Estimates for ideal, clean interfaces

ML-r²SCAN+rVV10 run on α-Al (111) on a trigonal SrMg₂N₂ (0001) substrate (remark: this method failed a lab check: work of separation) finished: work of interfacial separation = 1.3 J/m²
ML-r²SCAN+rVV10 run on scheelite-type SrZnF₄ (001) on a cubic Ge (110) substrate finished: work of interfacial separation = 0.37 J/m²